formula	method	remark	hole barrier from the first layer into the second [eV]
Ba0.5Sr0.5TiO3/KTa0.5Sb0.5O3 on K0.5Ag0.5TaO3(001)	an ML model of a dielectric-dependent hybrid with spin–orbit coupling	this method failed a lab check	0.82
junction between β-(AlₓGa₁₋ₓ)₂O₃ (x = 0.75) and β-Al₀.₂₅In₀.₂₅Ga₁.₅O₃ on a (2̄01) β-Ga₂O₃ substrate	an ML model of a dielectric-dependent hybrid with spin–orbit coupling	this method failed a lab check	-0.48
junction between KTaₓSb₁₋ₓO₃ (x = 0.5) and LaGaO₃ on a (001) CaZr₀.₇₅Ti₀.₂₅O₃ substrate	an ML model of a dielectric-dependent hybrid with spin–orbit coupling	this method failed a lab check	-0.45
junction between SrSnₓGe₁₋ₓO₃ (x = 0.75) and La₀.₅Y₀.₅Al₀.₇₅Sc₀.₂₅O₃ on a (001) CaTiO₃ substrate	an ML model of a dielectric-dependent hybrid with spin–orbit coupling	this method failed a lab check	-0.51
junction between PbHfO₃ and SrTiO₃ on a (001) LaAl₀.₅Ga₀.₅O₃ substrate	an ML model of a dielectric-dependent hybrid with spin–orbit coupling	this method failed a lab check	0.85
K0.5Ag0.5NbO3/KTaO3 on SrTiO3(001)	an ML model of a dielectric-dependent hybrid with spin–orbit coupling	this method failed a lab check	0.71
junction between KNbO₃ and BaₓPb₁₋ₓSnO₃ (x = 0.5) on a (001) Y₀.₅Bi₀.₅ScO₃ substrate	an ML model of a dielectric-dependent hybrid with spin–orbit coupling	this method failed a lab check	0.01
junction between PbHfₓSn₁₋ₓO₃ (x = 0.75) and KNbO₃ on a (001) KTaO₃ substrate	an ML model of a dielectric-dependent hybrid with spin–orbit coupling	this method failed a lab check	0.65
Ba0.5Sr0.5HfO3/KTaO3 on NaNbO3(001)	an ML model of a dielectric-dependent hybrid with spin–orbit coupling	this method failed a lab check	0.08
junction between NaSbO₃ and KTaₓSb₁₋ₓO₃ (x = 0.25) on a (001) KTa₀.₅Sb₀.₅O₃ substrate	an ML model of a dielectric-dependent hybrid with spin–orbit coupling	this method failed a lab check	-0.07
junction between PbSnₓTi₁₋ₓO₃ (x = 0.75) and PbHfO₃ on a (001) BaZr₀.₇₅Sn₀.₂₅O₃ substrate	an ML model of a dielectric-dependent hybrid with spin–orbit coupling	this method failed a lab check	-0.17
junction between CaₓPb₁₋ₓZrO₃ (x = 0.5) and CaHfO₃ on a (001) K₀.₅Ag₀.₅Ta₀.₇₅Sb₀.₂₅O₃ substrate	an ML model of a dielectric-dependent hybrid with spin–orbit coupling	this method failed a lab check	1.48
junction between β-Ga₂O₃ and β-(AlₓGa₁₋ₓ)₂O₃ (x = 0.125) on a (001) β-Al₀.₇₅In₀.₂₅GaO₃ substrate	an ML model of a dielectric-dependent hybrid with spin–orbit coupling	this method failed a lab check	-0.01
junction between PbTiO₃ and Ba₀.₅Sr₀.₅Zr₀.₇₅Hf₀.₂₅O₃ on a (001) Ba₀.₅Sr₀.₅Zr₀.₇₅Hf₀.₂₅O₃ substrate	an ML model of a dielectric-dependent hybrid with spin–orbit coupling	this method failed a lab check	1.41
K0.5Na0.5NbO3/PbSn0.5Ti0.5O3 on SrTiO3(001)	an ML model of a dielectric-dependent hybrid with spin–orbit coupling	this method failed a lab check	-0.92
junction between β-Al₀.₅In₀.₂₅Ga₁.₂₅O₃ and β-(AlₓGa₁₋ₓ)₂O₃ (x = 0.375) on a (001) β-AlGaO₃ substrate	an ML model of a dielectric-dependent hybrid with spin–orbit coupling	this method failed a lab check	0.18